Estimated by a model fitted to DFT

Calculations on interstitial vanadium diffusion in monoclinic ZrO2 (q=+2) with ML-estimated HSE06 yield a migration barrier of 2.76 eV.